Estimates, from a fitted model

Columns: ML-estimated lattice constant c [Å]; ML-estimated thermal conductivity [W/(m K)]; ML-estimated bulk modulus [GPa]; ML-estimated formation enthalpy [eV/atom]; ML-estimated hardness [HV]
Cu<sub>0.01</sub>Bi<sub>2</sub>Te<sub>0.99</sub>Se<sub>0.01</sub>O<sub>2</sub> (R-3m, No. 166) is 17.56, 1.06, 69, -0.9, 180
Mo<sub>3.66</sub>Re<sub>1.34</sub>Si<sub>3</sub> (I4/mcm, No. 140) is 5.14, 12.6, 250, -0.38, 1300
Tl<sub>4</sub>BaSe<sub>3</sub> (P4/ncc, No. 130) is 10.73, 0.55, 25, -0.8, 78
Sr<sub>2</sub>Pd(OF)<sub>2</sub> (I4/mmm, No. 139) is 13.43, 3.47, 100, -2.8, 557
Ca<sub>4</sub>Br<sub>6</sub>O (P6<sub>3</sub>mc, No. 186) is 7.54, 0.97, 30, -2.5, 100
Na<sub>2</sub>MnCd(NO<sub>4</sub>)<sub>2</sub> (P-3m1, No. 164) is 10.56, 1.41, 46, -1.1, 110
CeGeTl (P-62m) is 7.06, 1.42, 62, -0.59, 230
Co<sub>0.99</sub>Ta<sub>2.91</sub>Nb<sub>0.09</sub>S<sub>6</sub> (P6<sub>3</sub>22, No. 182) is 12.83, 3.60, 100, -1.1, 680
BeInGaS<sub>4</sub> (P3m1, No. 156) is 11.62, 2.89, 55, -0.9, 360
Ti<sub>1.85</sub>Mn<sub>1.15</sub> (P6<sub>3</sub>/mmc, No. 194) is 8.23, 10.8, 130, -0.19, 728
Rb<sub>3</sub>Sb<sub>2</sub>Br<sub>6</sub>F<sub>3</sub> (P-3m1, No. 164) is 9.17, 0.368, 15, -1.7, 66
TbAgNiP<sub>2</sub> (P-3m1, No. 164) is 7.64, 16.1, 110, -0.8, 440
BaCo0.78Ni0.22S2 (P4/nmm) is 9.24, 1.01, 50, -1.4, 280
Sr2Ba2Sb2O (I4/mmm) is 18.83, 0.88, 41, -1.7, 250
Cd<sub>2</sub>Co<sub>0.7</sub>Ru<sub>0.3</sub> (P6<sub>3</sub>/mmc, No. 194) is 6.43, 14.0, 90, 0.07, 300
SrFe<sub>0.79</sub>Co<sub>1.21</sub>As<sub>2</sub> (I4/mmm, No. 139) is 12.55, 4.13, 65, -0.63, 480
LiH<sub>6</sub>BrN<sub>7</sub> (P6<sub>3</sub>mc, No. 186) is 7.14, 1.50, 14, -0.08, 66
SmTiGe<sub>3</sub> (P6<sub>3</sub>/mmc, No. 194) is 6.49, 13.9, 100, -0.73, 580
BaTiGe<sub>3</sub>O<sub>9</sub> (P-6c2, No. 188) is 9.37, 2.16, 100, -2.4, 709
Ho0.96Sm0.04Rh4B4 (P42/nmc) is 7.42, 15.6, 240, -0.61, 1600
rhombohedral Ga4Fe3ErO12 (R32) is 10.30, 4.42, 210, -2.2, 1200
GeMgP2 (I-42d) is 10.45, 21.3, 71, -0.41, 800
Co<sub>2</sub>CdZn<sub>2</sub>As<sub>2</sub>S<sub>2</sub> (I4/mmm, No. 139) is 16.47, 2.31, 68, -0.44, 340
NNb2Rb (P63/mmc) is 12.53, 17.4, 90, -0.56, 490